an ML model of a dielectric-dependent hybrid + spin-orbit coupling predicts that the interface of AgNbO3 with KTaO3 on Ba0.5Pb0.5TiO3(001) (remark: this method failed a lab check) has an electron barrier from the first layer into the second of 0.64 eV.
an ML model of a dielectric-dependent hybrid + spin-orbit coupling gives the interface of PbSn0.25Hf0.75O3 with KTaO3 on SrZr0.5Hf0.5O3(001) (remark: this method failed a lab check) an electron barrier from the first layer into the second of -0.52 eV.
an ML model of a dielectric-dependent hybrid + spin-orbit coupling predicts that the interface of β-Ga0.5Al1.5O3 with β-Al0.25In0.25Ga1.5O3 on β-Ga2O3(010) (remark: this method failed a lab check) has an electron barrier from the first layer into the second of -1.47 eV.
an ML model of a dielectric-dependent hybrid + spin-orbit coupling gives the interface of PbTi0.5Hf0.5O3 with AgTaO3 on AgNbO3(001) (remark: this method failed a lab check) an electron barrier from the first layer into the second of -0.26 eV.
an ML model of a dielectric-dependent hybrid + spin-orbit coupling predicts that the interface of BaTi0.25Hf0.75O3 with BiScO3 on YLuO3(001) (remark: this method failed a lab check) has an electron barrier from the first layer into the second of -0.06 eV.
an ML model of a dielectric-dependent hybrid + spin-orbit coupling gives the interface of SrZrO3 with SrSnO3 on PbSn0.75Ti0.25O3(001) (remark: this method failed a lab check) an electron barrier from the first layer into the second of -1.83 eV.
an ML model of a dielectric-dependent hybrid + spin-orbit coupling gives K0.5Na0.5TaO3/NaNb0.75Sb0.25O3 on LaAl0.75Y0.25O3(001) (remark: this method failed a lab check) an electron barrier from the first layer into the second of -0.31 eV.
an ML model of a dielectric-dependent hybrid + spin-orbit coupling gives the interface of KTaO3 with BiAlO3 on BaSn0.5Ge0.5O3(001) (remark: this method failed a lab check) an electron barrier from the first layer into the second of -0.37 eV.
an ML model of a dielectric-dependent hybrid + spin-orbit coupling gives BaHf0.5Sn0.5O3/BaSnO3 on Y0.5Bi0.5ScO3(001) (remark: this method failed a lab check) an electron barrier from the first layer into the second of -3.33 eV.
an ML model of a dielectric-dependent hybrid + spin-orbit coupling gives the interface of β-Ga2O3 with β-AlGaO3 on β-In0.25Ga1.75O3(−201) (remark: this method failed a lab check) an electron barrier from the first layer into the second of 0.81 eV.
an ML model of a dielectric-dependent hybrid + spin-orbit coupling predicts that the interface of PbTi0.75Hf0.25O3 with PbTi0.75Zr0.25O3 on Ca0.5Pb0.5ZrO3(001) (remark: this method failed a lab check) has an electron barrier from the first layer into the second of 0.02 eV.
an ML model of a dielectric-dependent hybrid + spin-orbit coupling predicts that SrSnO3/K0.5Na0.5SbO3 on LSAT(001) (remark: this method failed a lab check) has an electron barrier from the first layer into the second of -2.26 eV.
an ML model of a dielectric-dependent hybrid + spin-orbit coupling gives Sr0.5Pb0.5Zr0.5Hf0.5O3/SrTiO3 on Sr0.5Pb0.5Zr0.5Hf0.5O3(001) (remark: this method failed a lab check) an electron barrier from the first layer into the second of -1.52 eV.
an ML model of a dielectric-dependent hybrid + spin-orbit coupling predicts that the interface of LaGa0.25Al0.75O3 with SrSnO3 on SrZrO3(001) (remark: this method failed a lab check) has an electron barrier from the first layer into the second of -1.91 eV.
an ML model of a dielectric-dependent hybrid + spin-orbit coupling gives the interface of β-Al1.25In0.25Ga0.5O3 with β-Ga0.75Al1.25O3 on β-Ga2O3(−201) (remark: this method failed a lab check) an electron barrier from the first layer into the second of 0.23 eV.
an ML model of a dielectric-dependent hybrid + spin-orbit coupling gives the interface of Ag0.5K0.5NbO3 with SrZrO3 on BaZr0.5Ge0.5O3(001) (remark: this method failed a lab check) an electron barrier from the first layer into the second of 2.40 eV.
an ML model of a dielectric-dependent hybrid + spin-orbit coupling gives La0.5Bi0.5ScO3/Sr0.5Pb0.5Sn0.5Ge0.5O3 on Ca0.5Pb0.5HfO3(001) (remark: this method failed a lab check) an electron barrier from the first layer into the second of -1.78 eV.
an ML model of a dielectric-dependent hybrid + spin-orbit coupling gives the interface of Ag0.5K0.5NbO3 with BaSn0.25Hf0.75O3 on BaHf0.25Ti0.75O3(001) (remark: this method failed a lab check) an electron barrier from the first layer into the second of 2.91 eV.
an ML model of a dielectric-dependent hybrid + spin-orbit coupling predicts that the interface of LaIn0.75Sc0.25O3 with Bi0.5La0.5LuO3 on AgNbO3(001) (remark: this method failed a lab check) has an electron barrier from the first layer into the second of -0.91 eV.
an ML model of a dielectric-dependent hybrid + spin-orbit coupling predicts that CaZrO3/AgNbO3 on NdScO3(001) (remark: this method failed a lab check) has an electron barrier from the first layer into the second of -2.65 eV.
an ML model of a dielectric-dependent hybrid + spin-orbit coupling predicts that the interface of BiLu0.75Al0.25O3 with KSb0.75Nb0.25O3 on KTaO3(001) (remark: this method failed a lab check) has an electron barrier from the first layer into the second of -2.03 eV.
an ML model of a dielectric-dependent hybrid + spin-orbit coupling gives the interface of BaGe0.5Sn0.5O3 with LaScO3 on Ba0.5Ca0.5TiO3(001) (remark: this method failed a lab check) an electron barrier from the first layer into the second of 3.95 eV.
an ML model of a dielectric-dependent hybrid + spin-orbit coupling gives the interface of SrTi0.25Hf0.75O3 with BaZrO3 on PrScO3(001) (remark: this method failed a lab check) an electron barrier from the first layer into the second of 0.24 eV.
an ML model of a dielectric-dependent hybrid + spin-orbit coupling predicts that the interface of β-Ga1.75Al0.25O3 with β-Al0.25In0.5Ga1.25O3 on β-Al1.5In0.5O3(010) (remark: this method failed a lab check) has an electron barrier from the first layer into the second of -0.55 eV.
an ML model of a dielectric-dependent hybrid + spin-orbit coupling gives the interface of KTaO3 with Ca0.5Sr0.5HfO3 on AgTaO3(001) (remark: this method failed a lab check) an electron barrier from the first layer into the second of 2.56 eV.
an ML model of a dielectric-dependent hybrid + spin-orbit coupling gives β-Al0.25Ga1.75O3/β-Al1.25In0.25Ga0.5O3 on β-Al0.5Ga1.5O3(−201) (remark: this method failed a lab check) an electron barrier from the first layer into the second of 0.58 eV.
an ML model of a dielectric-dependent hybrid + spin-orbit coupling predicts that the interface of CaTi0.75Hf0.25O3 with SrTiO3 on YAlO3(001) (remark: this method failed a lab check) has an electron barrier from the first layer into the second of -0.24 eV.
an ML model of a dielectric-dependent hybrid + spin-orbit coupling gives the interface of KNbO3 with CaZrO3 on Ba0.5Sr0.5HfO3(001) (remark: this method failed a lab check) an electron barrier from the first layer into the second of 2.61 eV.
an ML model of a dielectric-dependent hybrid + spin-orbit coupling predicts that the interface of β-AlGa0.75In0.25O3 with β-AlGaO3 on β-Ga2O3(−201) (remark: this method failed a lab check) has an electron barrier from the first layer into the second of 0.18 eV.
an ML model of a dielectric-dependent hybrid + spin-orbit coupling predicts that the interface of β-AlGaO3 with β-Al0.25In0.25Ga1.5O3 on β-Al0.75Ga1.25O3(−201) (remark: this method failed a lab check) has an electron barrier from the first layer into the second of -0.81 eV.
an ML model of a dielectric-dependent hybrid + spin-orbit coupling predicts that the interface of SrSn0.75Zr0.25O3 with LaIn0.5Ga0.5O3 on SrTiO3(001) (remark: this method failed a lab check) has an electron barrier from the first layer into the second of 0.37 eV.
an ML model of a dielectric-dependent hybrid + spin-orbit coupling predicts that the interface of PbHfO3 with BaTiO3 on K0.5Ag0.5Ta0.75Sb0.25O3(001) (remark: this method failed a lab check) has an electron barrier from the first layer into the second of -0.42 eV.